{"formula": "Be5Sb2Te4", "sg": "Pnma, orthorhombic", "xc": "ML-r2SCAN+rVV10", "hole mass [m_e]": 0.37}
{"formula": "ZnCa7SbSeCl19", "sg": "P-6m2, hexagonal", "xc": "ML-HSE06 with spin-orbit coupling where it matters, averaged at 300 K", "mean hole mass in HSE06 [mₑ]": 3.7}
{"formula": "Ta7Ca2Cs14O16F33", "sg": "I4/mmm, tetragonal", "xc": "ML-DFT (r2SCAN)", "hole mass [m_e]": 16.0}
{"formula": "VSb3(AsO4)6", "sg": "R3", "xc": "ML-DFT (r2SCAN)", "hole mass [m_e]": 31.4}
{"formula": "CaNaBr2F", "sg": "P21/m, monoclinic", "xc": "ML-r2SCAN+rVV10", "hole mass [m_e]": 2.70}
{"formula": "C16H20CuMo6N6O22", "sg": "P-1, triclinic", "xc": "ML-r2SCAN+rVV10", "hole mass [m_e]": 18.8}
{"formula": "BaOCNI", "sg": "Pnma, orthorhombic", "xc": "ML-DFT (r2SCAN)", "hole mass [m_e]": 2.63}
{"formula": "MoLiCs2F6", "sg": "Fm-3m, cubic", "xc": "ML-r2SCAN+U", "hole mass [m_e]": 15.0}
{"formula": "V7Te8AsO44", "sg": "I-4, tetragonal", "xc": "ML-r2SCAN+rVV10", "hole mass [m_e]": 11.9}
{"formula": "Mo6Ni2MgO18", "sg": "I-42m, tetragonal", "xc": "ML-r2SCAN+U", "hole mass [m_e]": 4.6}
{"formula": "Cs3Tm11Se12S6", "sg": "Amm2", "xc": "ML-r2SCAN+rVV10", "hole mass [m_e]": 0.95}
{"formula": "InGa3Se5", "sg": "P1", "xc": "ML-DFT (r2SCAN)", "hole mass [m_e]": 1.33}